These calculated values have been blurred a little, so none is exact

Q: What does approximate HSE06 give for the Ca_Hf-In_Hf pair in monoclinic HfO2 [P21/c]?
A: The defect-pair binding energy for Ca_Hf(-2) + In_Hf(-1) → Ca_Hf–In_Hf(-3) is -0.12 eV.